Machine-learning estimates, not calculations

ML-estimated HSE06 gives the Lu_Zr-Y_Zr pair in Hf0.5Zr0.5O2 in hafnia's polar orthorhombic form, with Hf and Zr in alternate (001) planes a binding energy associated with Lu_Zr(+1) + Y_Zr(+1) → Lu_Zr–Y_Zr(+2) of 0.78 eV. surrogate r2SCAN gives diffusing In interstitials, q = +1 in ZnTe (zinc-blende) an energy barrier for diffusion (excluding formation) of 1.12 eV. ML-HSE06 predicts that a scandium atom at an interstitial site beside a Be_Sc substitution in bixbyite Sc2O3 (remark: shallow levels aren't counted) has a ε(+3/+2) above the valence band maximum of 0.12 eV. surrogate r2SCAN gives vacancy-assisted Mo on Ge sites (with V_Ge) [-2] in germanium an energy barrier for diffusion (excluding formation) of 1.62 eV. ML-HSE06 gives the Mo_Al-Fe_i pair in w-AlN an energy gain upon Mo_Al(-1) + Fe_i(0) → Mo_Al–Fe_i(-1) of 1.15 eV. ML-predicted HSE06 gives Cr_i, q = -1 in silicon an activation energy for migration of 0.79 eV. surrogate HSE06 gives an interstitial C atom immediately neighbouring N occupying one O site in fluorite CeO2 a binding energy of the +3 complex of 2.22 eV. ML-estimated HSE06 predicts that the first-neighbour pair formed by the I-on-O substitution and interstitial Fe in β-Ga2O3 has a binding energy (attraction positive) for I_O(+1) + Fe_i(+2) → I_O–Fe_i(+3) of -0.7 eV. ML-predicted HSE06 predicts that the N-on-O substitution paired with an extra Be atom between lattice sites at nearest-neighbour distance in hexagonal La2O3 has a binding energy (positive if they attract) (N_O(-1) + Be_i(+2) → N_O–Be_i(+1)) of 1.07 eV. ML-predicted HSE06 gives nitrogen substituting for carbon next to a Pd_C substitution in diamond a binding energy in the neutral charge state of 4 eV. surrogate HSE06 predicts that Li at an Al site next to substitutional W on the Al sublattice in sapphire (Al2O3) has a binding energy associated with Li_Al(-2) + W_Al(0) → Li_Al–W_Al(-2) of 0.18 eV. estimated HSE06 gives Ta on the Mo sublattice in the first coordination shell of the Ag_Mo substitutional defect in molybdenite (MoS2) (P63/mmc) a reaction energy gain for Ag_Mo(-1) + Ta_Mo(-1) → Ag_Mo–Ta_Mo(-2) of -0.26 eV.